Machine-learning estimates, not calculations

We ran surrogate HSE on a complex of substitutional nitrogen on the oxygen site and substitutional niobium on the germanium site in rutile germanium dioxide and found that its complex binding energy (N_O^0 + Nb_Ge^+1 -> (N_O-Nb_Ge)^+1, energy released on pairing) is -0.16 eV. We ran surrogate HSE on Al on W's site next to a vacancy of Se in 2H-WSe2 in P63/mmc (remark: shallow levels aren't counted) and found that its (0/-2) transition level above the valence band is 0.57 eV. We ran estimated HSE on Cl_i diffusion in MgO (magnesium oxide) (charge state +1) and found that its migration barrier is 1.61 eV. We ran ML-predicted r²SCAN on interstitial vanadium diffusion in LaAlO3 (lanthanum aluminate) in R-3c (rhombohedral, charge state 0) and found that its migration barrier is 1.8 eV. We ran surrogate HSE on a complex of substitutional beryllium on the molybdenum site and substitutional phosphorus on the sulfur site in molybdenite (molybdenum disulfide) in P6_3/mmc and found that its complex binding energy (Be_Mo^0 + P_S^-1 + 2 h⁺ -> (Be_Mo-P_S)^+1, energy released on pairing) is 1.38 eV. We ran ML-HSE on Ag on Hf's site next to Y on Hf's site in HfO2 in Pca21 and found that its complex binding energy (Ag_Hf^-2 + Y_Hf^-1 -> (Ag_Hf-Y_Hf)^-3, energy released on pairing) is -0.15 eV. We ran ML-estimated HSE on a complex of substitutional cadmium on the aluminum site and substitutional iron on the aluminum site in θ-alumina (remark: shallow levels aren't counted) and found that its (+2/+1) double donor level above the valence band is 0.02 eV. When V_Si-mediated Zr_Si diffusion in CoSi2 (cobalt disilicide) in Fm-3m (fluorite-type) is calculated with estimated r²SCAN, the migration barrier is 2.03 eV. When a complex of substitutional beryllium on the zinc site and substitutional hafnium on the indium site in InGaZnO4 (IGZO) in P2/m (modeled as an ordered alloy) is calculated with surrogate HSE, the complex binding energy (Be_Zn^+1 + Hf_In^+1 -> (Be_Zn-Hf_In)^+2, energy released on pairing) is -0.16 eV. We ran ML-estimated HSE on a complex of substitutional tungsten on the aluminum site and an interstitial vanadium atom in AlN (aluminum nitride) and found that its complex binding energy (W_Al^+2 + vanadium_i^+2 -> (W_Al-vanadium_i)^+4, energy released on pairing) is -1.23 eV. When a complex of an interstitial lithium atom and interstitial oxygen in α-quartz silica in P3_221 is calculated with ML-predicted HSE, the complex binding energy (neutral pair from neutral constituents, energy released on pairing) is 4.97 eV. We ran estimated HSE on Co_i diffusion in SiC (silicon carbide) in P6_3mc (4H, charge state +3) and found that its migration barrier is 3.22 eV.